Machine-learning estimates, not calculations

ML-r2SCAN+rVV10 predicts that a Pd(001) coating on YB₂(101̄1) (remark: this method has passed no lab check, and failed one on pairs that react) has an ideal work of separation of 3.83 J m⁻².
ML-r2SCAN+rVV10 gives R32 Ni3Se2(10-11) on Fm-3m BaO(100) (remark: this method failed a lab check: work of separation) an ideal work of separation of 0.5 J m⁻².
ML-r2SCAN+rVV10 gives orthorhombic Nb₂B₃(010) on a β-TeO₃(0001) substrate (remark: this method failed a lab check: work of separation) an ideal work of separation of 5.75 J m⁻².
ML-r2SCAN+rVV10 predicts that cubic RhSi(100) on a D022 NbGa₃(101) substrate has an ideal work of separation of 2.82 J m⁻².
ML-r2SCAN+rVV10 predicts that Pm-3m LaSn3(100) on P4/mbm YB4(001) has an ideal work of separation of 2.73 J m⁻².
ML-r2SCAN+rVV10 gives hexagonal AuSn(101̄1) on a D022 NbGa₃(101) substrate an ideal work of separation of 2.06 J m⁻².
ML-r2SCAN+rVV10 gives P4mm BaTiO3(100) on Pnnm In4Se3(010) an ideal work of separation of 0.48 J m⁻².
ML-r2SCAN+rVV10 gives CsCl-type NdCd(100) on a tetragonal TiAlN₂(110) [rock salt (100)] substrate an ideal work of separation of 1.57 J m⁻².
ML-r2SCAN+rVV10 gives orthorhombic ScGe₂(001) on a tetragonal Mo₃B₂(100) substrate an ideal work of separation of 3.68 J m⁻².
ML-r2SCAN+rVV10 predicts that a Ni(001) coating on VN(110) (remark: this method has passed no lab check, and failed one on pairs that react) has an ideal work of separation of 4.34 J m⁻².
ML-r2SCAN+rVV10 predicts that tetragonal Sn(101) on a monoclinic TaON(100) substrate (remark: this method failed a lab check: work of separation) has an ideal work of separation of 0.7 J m⁻².
ML-r2SCAN+rVV10 gives P21/m ZrTe3(001) on Pnma Na2S5(110) (remark: this method failed a lab check: work of separation) an ideal work of separation of 0.21 J m⁻².
ML-r2SCAN+rVV10 gives trigonal Si₃N₄(101̄0) on an orthorhombic LaGaO₃(001) substrate an ideal work of separation of 2.96 J m⁻².
ML-r2SCAN+rVV10 predicts that Immm V3B4(001) on F-43m YPtSb(100) (remark: this method failed a lab check: work of separation) has an ideal work of separation of 2.82 J m⁻².
ML-r2SCAN+rVV10 predicts that tetragonal Si₃Ge(110) [diamond structure (100)] on a monoclinic As₂Te₃(001) substrate has an ideal work of separation of 1.26 J m⁻².
ML-r2SCAN+rVV10 predicts that trigonal MgBe₂N₂(101̄1) on a cubic CsCl(100) substrate has an ideal work of separation of 0.37 J m⁻².
ML-r2SCAN+rVV10 predicts that hexagonal Ta₅N₆(0001) on a cubic YZn(110) substrate has an ideal work of separation of 2.44 J m⁻².
ML-r2SCAN+rVV10 gives tetragonal TlInSe₂(110) on a cubic SiGe(110) substrate an ideal work of separation of 1.43 J m⁻².
ML-r2SCAN+rVV10 gives cubic LaTe(100) on an antiperovskite K₃OI(100) substrate (remark: this method failed a lab check: work of separation) an ideal work of separation of 1.39 J m⁻².
ML-r2SCAN+rVV10 gives monoclinic Sr₂Ru₃O₁₀(100) on an orthorhombic NiGe(011) substrate an ideal work of separation of 1.82 J m⁻².
ML-r2SCAN+rVV10 predicts that trigonal TiTe₂(0001) on a tetragonal ScPO₄(100) substrate (remark: this method failed a lab check: work of separation) has an ideal work of separation of 0.23 J m⁻².
ML-r2SCAN+rVV10 predicts that P-3m1 MgCl2(0001) on P4/nmm BaHBr(001) has an ideal work of separation of 0.2 J m⁻².
ML-r2SCAN+rVV10 predicts that fcc Au(100) on a rock-salt NdSb(100) substrate has an ideal work of separation of 1.73 J m⁻².
ML-r2SCAN+rVV10 gives hexagonal Ta₂GaC(0001) on a hexagonal TiB₂(0001) substrate an ideal work of separation of 7.76 J m⁻².